Machine-learning estimates, not calculations

β-Ga2O3, Y in place of one Ga atom beside Ge on the Ga site
functional: surrogate HSE06
binding energy (positive if they attract) (between neutral defects): 0.05 eV

bixbyite In2O3, Al_In-Cr_i pair
functional: surrogate HSE06
binding energy (positive if they attract) (Al_In(0) + Cr_i(+1) → Al_In–Cr_i(+1)): 0.45 eV